{"formula": "InAs0.625P0.375/AlAs0.4375Sb0.5625 on InAs(110)", "xc": "ML-HSE06 + spin-orbit coupling", "remark": "this method failed a lab check", "electron barrier from the first layer into the second layer [eV]": 1.11}
{"formula": "GaAs/In0.125Ga0.875As0.625P0.375 heterojunction grown on GaAs(110)", "xc": "ML-HSE06 + spin-orbit coupling", "remark": "this method failed a lab check", "electron barrier from the first layer into the second layer [eV]": 0.04}
{"formula": "InxGa1−xAs (x = 0.4375)/InxAl1−xP (x = 0.625) heterojunction grown on Ge(001)", "xc": "ML-HSE06 + spin-orbit coupling", "remark": "this method failed a lab check", "electron barrier from the first layer into the second layer [eV]": 0.65}
{"formula": "InxGa1−xAs (x = 0.3125)/InxAl1−xP (x = 0.5625) heterojunction grown on GaSb(001)", "xc": "ML-HSE06 + spin-orbit coupling", "remark": "this method failed a lab check", "electron barrier from the first layer into the second layer [eV]": 0.74}